crystal  functional  remark  density ρ [g/cc]
amorphous Hf-doped SiO2 (4 cation % Hf)  ML-r2SCAN+rVV10  a learned potential made the glass  2.43